# Output of a DFT surrogate for materials that may not exist

TaMoN/β-Ga2O3(-201) metal-semiconductor junction by ML-r2SCAN => interface energy -1.96 J/m²
Ni3Cu [Pm-3m], (111) surface by ML-RPBE => adsorption energy of H by RPBE -0.46 eV